Surrogate-model predictions

* orthorhombic MoP₂(010) with an orthorhombic CaAg(010) overlayer: estimated r2SCAN+rVV10 interfacial work of separation 1.8 J m⁻²
* cubic TiC(100) with an α-V₃S(100) overlayer: estimated r2SCAN+rVV10 interfacial work of separation 2.9 J m⁻²
* Pm-3m NbIr3(110) on Pm-3m LaCd(111): estimated r2SCAN+rVV10 interfacial work of separation 4 J m⁻²
* Pm-3m SmRh(110) on I-42d CuGaSe2(101): estimated r2SCAN+rVV10 (remark: this method failed a lab check: work of separation) interfacial work of separation 1.9 J m⁻²
* L12 Ni₃Si(110) with a cubic V₃Ge(110) overlayer: estimated r2SCAN+rVV10 interfacial work of separation 5.6 J m⁻²
* P6222 NbGe2(10-10) on Pmc21 ScAlN2(010) [wurtzite (10-10)]: estimated r2SCAN+rVV10 (remark: this method failed a lab check: work of separation) interfacial work of separation 2.6 J m⁻²
* orthorhombic IrGe(001) with a trigonal TiSe₂(0001) overlayer: estimated r2SCAN+rVV10 interfacial work of separation 0.8 J m⁻²
* P21/c MoO2(010) on I4/mcm Ta2Ni(110): estimated r2SCAN+rVV10 interfacial work of separation 4 J m⁻²
* orthorhombic BaB₂Se₆(001) with a cubic AlAs(110) overlayer: estimated r2SCAN+rVV10 interfacial work of separation 0.3 J m⁻²
* cubic SrTiO₃(110) with a hexagonal MnAs(101̄0) overlayer: estimated r2SCAN+rVV10 (remark: this method failed a lab check: work of separation) interfacial work of separation 1.2 J m⁻²
* Fm-3m DyH2(111) on P63mc Ru7B3(0001): estimated r2SCAN+rVV10 interfacial work of separation 3.5 J m⁻²
* tetragonal Zr₂Ni(101) with a trigonal Sc₂C(011̄1) overlayer: estimated r2SCAN+rVV10 interfacial work of separation 2.7 J m⁻²
* orthorhombic MgGeN₂(100) with a TiO₂(101) (I4₁/amd) overlayer: estimated r2SCAN+rVV10 interfacial work of separation 1.9 J m⁻²
* trigonal SrMg₂N₂(101̄1) with a cubic SrHg(100) overlayer: estimated r2SCAN+rVV10 (remark: this method failed a lab check: work of separation) interfacial work of separation 0.8 J m⁻²
* cubic Si(111) with a cubic AlAs(100) overlayer: estimated r2SCAN+rVV10 interfacial work of separation 1.8 J m⁻²
* stannite-type Cu₂CdGeTe₄(001) with a L12 VRh₃(100) overlayer: estimated r2SCAN+rVV10 (remark: this method failed a lab check: work of separation) interfacial work of separation 2.9 J m⁻²
* R32 Ni3Se2(10-11) on P63/mmc LiO(10-10): estimated r2SCAN+rVV10 (remark: this method failed a lab check: work of separation) interfacial work of separation 0.3 J m⁻²
* orthorhombic OsAs₂(010) with a tetragonal MgF₂(101) overlayer: estimated r2SCAN+rVV10 interfacial work of separation 0.3 J m⁻²
* tetragonal Zr₂Si(211) with a cubic RuAl(111) overlayer: estimated r2SCAN+rVV10 interfacial work of separation 5.1 J m⁻²
* tetragonal Bi₂O₂Se(112) with a face-centered cubic Au(111) overlayer: estimated r2SCAN+rVV10 (remark: this method failed a lab check: work of separation) interfacial work of separation 0.9 J m⁻²
* Cmcm V2B3(010) on Fddd Ag2SO4(001): estimated r2SCAN+rVV10 (remark: this method failed a lab check: work of separation) interfacial work of separation 2.6 J m⁻²
* orthorhombic Ca₃VN₃(010) with a hexagonal MoSe₂(0001) overlayer: estimated r2SCAN+rVV10 interfacial work of separation 0.7 J m⁻²
* trigonal Ni₂In₃(101̄0) with a cubic FeRh(100) overlayer: estimated r2SCAN+rVV10 interfacial work of separation 3.3 J m⁻²
* cubic RbCl(100) with a MgCu2-type HfMo₂(100) overlayer: estimated r2SCAN+rVV10 (remark: this method failed a lab check: work of separation) interfacial work of separation 0.7 J m⁻²
* Pm-3m RuAl(100) on P-6m2 MoC(11-20): estimated r2SCAN+rVV10 interfacial work of separation 5.2 J m⁻²
* monoclinic In₂Ge₂O₇(110) with a hexagonal C(0001) overlayer: estimated r2SCAN+rVV10 (remark: this method failed a lab check: work of separation) interfacial work of separation 0.3 J m⁻²
* Pm-3m TiIr3(100) on F-43m SiGe(110): estimated r2SCAN+rVV10 (remark: this method failed a lab check: work of separation) interfacial work of separation 4.4 J m⁻²
* tetragonal TiGa₃(001) with a tetragonal TiAl₃(101) overlayer: estimated r2SCAN+rVV10 interfacial work of separation 3 J m⁻²
* hexagonal BN(0001) with an orthorhombic V₃B₄(110) overlayer: estimated r2SCAN+rVV10 (remark: this method failed a lab check: work of separation) interfacial work of separation 0.8 J m⁻²
* trigonal MgCl₂(0001) with a cubic perovskite RbCaF₃(110) overlayer: estimated r2SCAN+rVV10 interfacial work of separation 0.2 J m⁻²
* tetragonal MgH₂(100) with a B1 ErAs(100) overlayer: estimated r2SCAN+rVV10 (remark: this method failed a lab check: work of separation) interfacial work of separation 0.6 J m⁻²
* cubic TaIr₃(111) with a face-centered cubic Rh(100) overlayer: estimated r2SCAN+rVV10 interfacial work of separation 5.3 J m⁻²